Surrogate-model predictions

ML-estimated r²SCAN+rVV10 run on fcc Ag (111)/hexagonal CdS (0001)B junction (remark: this method failed a lab check: work of separation) finished: work of separation W_sep = 1.09 J m-2